Estimated by a model fitted to DFT

Crystal, Functional, Remark, Work of separation [J/m²]
Zr3Te(110) with a SrHg(100) overlayer, ML-r2SCAN+rVV10, -, 2.5
LaPt2(111) with an AuSn4(010) overlayer, ML-r2SCAN+rVV10, -, 2.17
BaSiO3(001) with a PdF4(010) overlayer, ML-r2SCAN+rVV10, -, 1.04
ScAs(100) with an Os(10-10) overlayer, ML-r2SCAN+rVV10, -, 2.99
TlBr(110) with a ZrNi3(10-10) overlayer, ML-r2SCAN+rVV10, this method failed a lab check: work of separation, 1.25
V3Sb(110) with a TbZn(110) overlayer, ML-r2SCAN+rVV10, -, 3.54
Ni5Ge3(100) with a PtSi(100) overlayer, ML-r2SCAN+rVV10, -, 3.69
Ca(001) coating on β-silicon nitride-type Si3N4(0001), ML-r2SCAN+rVV10, this method failed its lab check, 2.24
LaTe(100) with a Co2AlSi2(11-20) overlayer, ML-r2SCAN+rVV10, -, 1.66
CuAl2(211) with a Nb3Te(111) overlayer, ML-r2SCAN+rVV10, -, 3.59
NaLuS2(0001) with a Hf5Ge3(0001) overlayer, ML-r2SCAN+rVV10, this method failed a lab check: work of separation, 1.25
Ag(100) with a SmRh(110) overlayer, ML-r2SCAN+rVV10, -, 2.29
Pt2Si(101) with a Ta2Si(101) overlayer, ML-r2SCAN+rVV10, -, 3.59
R-3m HgIn(11-20) on Pm-3m SrHg(110), ML-r2SCAN+rVV10, -, 1.41
CuPd(110) coating on Y2SiO5(−111), ML-r2SCAN+rVV10, this method failed a lab check: a work of adhesion's change between two substrates, 1.12
P21/c Pt5Se4(001) on Pm-3m NdCd(111), ML-r2SCAN+rVV10, -, 2.71
AlSb(110) with a Ti2O(01-11) overlayer, ML-r2SCAN+rVV10, this method failed a lab check: work of separation, 1.6
Bi(0001) on CaO(110) (rock salt structure), ML-r2SCAN+rVV10, this method failed a lab check: a work of adhesion's change between two substrates, 0.63
In(001) with a Pt2Si3(0001) overlayer, ML-r2SCAN+rVV10, -, 1.92
Bi2O3(010) with a SrAg5(10-10) overlayer, ML-r2SCAN+rVV10, this method failed a lab check: work of separation, 0.98
Ta(110) on TaN(11−20) (ε-TaN structure), ML-r2SCAN+rVV10, "this method has passed no lab check, and failed one on pairs that react", 4.21
TiGe2(010) with a WB2(0001) overlayer, ML-r2SCAN+rVV10, -, 4.17
TeO2(101) with a ScAuSn(100) overlayer, ML-r2SCAN+rVV10, -, 1.61
I41/amd Mo2N(100) on R-3m TlBiS2(10-14), ML-r2SCAN+rVV10, this method failed a lab check: work of separation, 2.03
I4/mmm HfH2(101) on P-31c Ti6O(0001), ML-r2SCAN+rVV10, -, 3.46
AlP(111)A with a MgBe2N2(0001) overlayer, ML-r2SCAN+rVV10, -, 0.67
LaN(100) with a GeS(100) overlayer, ML-r2SCAN+rVV10, -, 0.94
RbSmO2(0001) with a CoGe2(110) overlayer, ML-r2SCAN+rVV10, this method failed a lab check: work of separation, 0.57
Pnma ZrPtGe(101) on Fddd Ag2SO4(001), ML-r2SCAN+rVV10, this method failed a lab check: work of separation, 2.19
CaSO4(100) with a K3Bi(0001) overlayer, ML-r2SCAN+rVV10, -, 0.49
InBi(001) with an YbPd(110) overlayer, ML-r2SCAN+rVV10, -, 1.48
Nb(111) with a ZrSi2(021) overlayer, ML-r2SCAN+rVV10, -, 4.07